Formula; Theory; Result
Ba2ZrO4(110) [I4/mmm]/copper gallium diselenide (101) [I-42d] heterointerface; ML-r2SCAN+rVV10 with HSE06 band edges; VBO (Ba2ZrO4 relative to CuGaSe2) -2.07 eV
ScAlN2(110) [Pmc2_1] [wurtzite (10-10)]/magnesium stannide (111) [Fm-3m] heterointerface; ML-r2SCAN+rVV10 with HSE06 band edges; VBO (ScAlN2 relative to Mg2Sn) -2.83 eV
lanthanum lutetium oxide (100) [Pnma]/calcium metaantimonate (10-12) [P-31m] heterointerface; ML-r2SCAN+rVV10 with HSE06 band edges; VBO (LaLuO3 relative to CaSb2O6) 1.39 eV
zinc gallium selenide (001) [I-4]/lead titanate (100) [P4mm] heterointerface; ML-r2SCAN+rVV10 with HSE06 band edges; VBO (ZnGa2Se4 relative to PbTiO3) 0.88 eV
Cu2MgSiS4(110) [Pmn2_1]/silica(01-11) [P3_221] heterointerface, coincidence cell 4; ML-r2SCAN+rVV10 with HSE06 band edges; VBO (Cu2MgSiS4 relative to SiO2) 3.71 eV
bismuth oxytelluride (112) [I4/mmm]/gallium arsenide (110) [F-43m] heterointerface; ML-r2SCAN+rVV10 with HSE06 band edges; VBO (Bi2O2Te relative to GaAs) -0.05 eV
R-3m CuAlO2(11-20) on Pnma CsPbBr3(010); ML-r2SCAN+rVV10 with HSE06 band edges; VBO (CuAlO2 relative to CsPbBr3) -0.24 eV
gallium borate (10-14) [R-3c]/Sr4P2O(001) [I4/mmm] heterointerface; ML-r2SCAN+rVV10 with HSE06 band edges; VBO (GaBO3 relative to Sr4P2O) -4.30 eV
Cmcm NaAlF4(010) on P63/mmc AgAlO2(10-10); ML-r2SCAN+rVV10 with HSE06 band edges; VBO (NaAlF4 relative to AgAlO2) -3.66 eV
rubidium hexachloroplumbate (110) [Fm-3m]/chromium nitride (100) [Fm-3m] heterointerface; ML-r2SCAN+rVV10 with HSE06 band edges; VBO (Rb2PbCl6 relative to CrN) -1.41 eV
silicon carbide (110) [F-43m]/AlInN2(010) [Pmc2_1] [wurtzite (10-10)] heterointerface; ML-r2SCAN+rVV10 with HSE06 band edges; VBO (SiC relative to AlInN2) 0.69 eV
silica(10-10) [P3_221]/barium zirconate (100) [Pm-3m] heterointerface; ML-r2SCAN+rVV10 with HSE06 band edges; VBO (SiO2 relative to BaZrO3) -1.46 eV
lanthanum scandate (100) [Pnma]/HgCdTe2(112) [P-4m2] [zincblende (110)] heterointerface; ML-r2SCAN+rVV10 with HSE06 band edges; VBO (LaScO3 relative to HgCdTe2) -2.35 eV
barium tungstate (001) [I4_1/a]/MgAl2Se4(0001) [R-3m] heterointerface; ML-r2SCAN+rVV10 with HSE06 band edges; VBO (BaWO4 relative to MgAl2Se4) -2.56 eV
KHgF3(110) [Pm-3m]/thallium iodide (001) [Cmcm] heterointerface; ML-r2SCAN+rVV10 with HSE06 band edges; VBO (KHgF3 relative to TlI) -1.24 eV
LaAsTe(001) [Pnma]/thorium oxysulfide (001) [P4/nmm] heterointerface; ML-r2SCAN+rVV10 with HSE06 band edges; VBO (LaAsTe relative to ThOS) 1.90 eV
rubidium hydride (100) [Fm-3m]/barium cerate (010) [Pnma] heterointerface, coincidence cell 2; ML-r2SCAN+rVV10 with HSE06 band edges; VBO (RbH relative to BaCeO3) 0.45 eV
BaCu4S3(010) [Cmcm]/tricalcium tungstate (001) [P2_1/c] heterointerface; ML-r2SCAN+rVV10 with HSE06 band edges; VBO (BaCu4S3 relative to Ca3WO6) 3.02 eV
Fm-3m HfO2(111) on F-43m InAs(100), fit 3; ML-r2SCAN+rVV10 with HSE06 band edges; VBO (HfO2 relative to InAs) -3.59 eV
Ba2ZnN2(001) [I4/mmm]/boron nitride (100) [F-43m] heterointerface; ML-r2SCAN+rVV10 with HSE06 band edges; VBO (Ba2ZnN2 relative to BN) 1.29 eV
lanthanum nitride (100) [Fm-3m]/silicon(110) [Fd-3m] heterointerface; ML-r2SCAN+rVV10 with HSE06 band edges; VBO (LaN relative to Si) -0.47 eV
barium hexafluorosilicate (11-20) [R-3m]/cadmium sulfide (100) [F-43m] heterointerface; ML-r2SCAN+rVV10 with HSE06 band edges; VBO (BaSiF6 relative to CdS) -4.40 eV
molybdenum disulfide (0001) [R3m]/calcium metaborate (101) [Pbcn] heterointerface; ML-r2SCAN+rVV10 with HSE06 band edges; VBO (MoS2 relative to CaB2O4) 2.50 eV
magnesium bromide (0001) [P-3m1]/indium monoselenide (0001) [R3m] heterointerface; ML-r2SCAN+rVV10 with HSE06 band edges; VBO (MgBr2 relative to InSe) -2.27 eV